Estimates for ideal, clean interfaces

With ML-r2SCAN+rVV10, we obtain for the tetragonal TiAlN2(001) [rock salt (100)]/cubic AcH2(110) interface a work of separation per unit area of 1.26 J/m².
Calculations on the tetragonal Ta2Ni(211)/orthorhombic Cr3C2(001) interface with ML-r2SCAN+rVV10 yield a work of separation per unit area of 5.51 J/m².
With ML-r2SCAN+rVV10, we obtain for the orthorhombic BaTiO3(010)/cubic LiBr(100) interface a work of separation per unit area of 0.63 J/m².
With ML-r2SCAN+rVV10, we obtain for the orthorhombic ZnAs(010)/rhombohedral GeSb2Te4(0001) interface a work of separation per unit area of 0.33 J/m².
With ML-r2SCAN+rVV10, we obtain for the orthorhombic TaNi3(010)/tetragonal AgInTe2(110) interface (remark: this method failed a lab check: work of separation) a work of separation per unit area of 2.49 J/m².
Calculations on the orthorhombic W2C(010)/orthorhombic Ca2Si(001) interface with ML-r2SCAN+rVV10 (remark: this method failed a lab check: work of separation) yield a work of separation per unit area of 2.6 J/m².
With ML-r2SCAN+rVV10, we obtain for the cubic Sr3SnO(100)/cubic V3Sb(111) interface a work of separation per unit area of 1.94 J/m².
With ML-r2SCAN+rVV10, we obtain for the cubic TiRe(110)/tetragonal RuO2(110) interface a work of separation per unit area of 4.61 J/m².
With ML-r2SCAN+rVV10, we obtain for the orthorhombic Sr3SiO(010)/cubic CaTe(100) interface a work of separation per unit area of 0.71 J/m².
Calculations on the tetragonal Cu2CdSiTe4(110)/orthorhombic BaSiO3(001) interface with ML-r2SCAN+rVV10 yield a work of separation per unit area of 0.4 J/m².
With ML-r2SCAN+rVV10, we obtain for the orthorhombic RuSb2(010)/rhombohedral Ba3As2O8(0001) interface a work of separation per unit area of 0.32 J/m².
With ML-r2SCAN+rVV10, we obtain for the rhombohedral CrBr3(0001)/cubic AlSb(110) interface a work of separation per unit area of 0.22 J/m².
Calculations on P21/m TaSe3(001) on P-4m2 CdZnTe2(112) [zincblende (110)] with ML-r2SCAN+rVV10 (remark: this method failed a lab check: work of separation) yield a work of separation per unit area of 0.31 J/m².
With ML-r2SCAN+rVV10, we obtain for the orthorhombic CrB4(001)/tetragonal NbIr(101) interface a work of separation per unit area of 5.01 J/m².
Calculations on the orthorhombic WTe2(001)/hexagonal MoTe2(0001) interface with ML-r2SCAN+rVV10 (remark: this method failed a lab check: work of separation) yield a work of separation per unit area of 0.31 J/m².
With ML-r2SCAN+rVV10, we obtain for the cubic La(100)/hexagonal Ru(10-11) interface a work of separation per unit area of 3.87 J/m².
With ML-r2SCAN+rVV10, we obtain for the hexagonal Ti2AlN(0001)/tetragonal Ta2Si(211) interface a work of separation per unit area of 4.97 J/m².
Calculations on a film of Tl(0001) on scheelite-type SrMoO4(001) with ML-r2SCAN+rVV10 (remark: this method failed a lab check: a work of adhesion's change between two substrates) yield an interface separation energy of 0.41 J/m².
With ML-r2SCAN+rVV10, we obtain for the orthorhombic BaAg2(011)/orthorhombic Ta5B6(010) interface a work of separation per unit area of 2.22 J/m².
Calculations on the cubic ScRh3(110)/orthorhombic AlInN2(010) [wurtzite (10-10)] interface with ML-r2SCAN+rVV10 (remark: this method failed a lab check: work of separation) yield a work of separation per unit area of 3.07 J/m².
Calculations on the TiO2(110) [P4_2/mnm]/hexagonal InGaO3(0001) interface with ML-r2SCAN+rVV10 yield a work of separation per unit area of 0.63 J/m².
Calculations on I4/mmm Cs2HgO2(001) on I-4m2 KGa3(112) with ML-r2SCAN+rVV10 yield a work of separation per unit area of 0.41 J/m².
Calculations on the cubic GaP(100)/tetragonal AgAuF4(100) interface with ML-r2SCAN+rVV10 yield a work of separation per unit area of 2.7 J/m².
Calculations on the orthorhombic Ti3B4(001)/cubic InAs(110) interface with ML-r2SCAN+rVV10 (remark: this method failed a lab check: work of separation) yield a work of separation per unit area of 1.96 J/m².
With ML-r2SCAN+rVV10, we obtain for P63/mmc V2AlC(10-10) on P4/mmm CoPt(001) a work of separation per unit area of 3.29 J/m².
Calculations on the hexagonal ScAl3C3(0001)/tetragonal HfSiO4(100) interface with ML-r2SCAN+rVV10 yield a work of separation per unit area of 1.86 J/m².
Calculations on R-3 BiI3(0001) on C2/c YNbO4(22-1) with ML-r2SCAN+rVV10 yield a work of separation per unit area of 0.32 J/m².
Calculations on I4/mmm BaO2(110) on I41/amd ThCl4(001) with ML-r2SCAN+rVV10 yield a work of separation per unit area of 0.65 J/m².
With ML-r2SCAN+rVV10, we obtain for a film of CoAl(110) on rock salt-type NaCl(001) (remark: this method failed a lab check: a work of adhesion's change between two substrates) an interface separation energy of 0.32 J/m².
Calculations on the cubic Co2MnSi(111)/tetragonal TaAs(103) interface with ML-r2SCAN+rVV10 yield a work of separation per unit area of 3.36 J/m².
Calculations on Ni(111) on MgCO3(10−14) (calcite structure) with ML-r2SCAN+rVV10 (remark: this method failed a lab check: a work of adhesion's change between two substrates) yield an interface separation energy of 0.66 J/m².
With ML-r2SCAN+rVV10, we obtain for the tetragonal V5Si3(110)/cubic Mg2Ge(110) interface (remark: this method failed a lab check: work of separation) a work of separation per unit area of 2.35 J/m².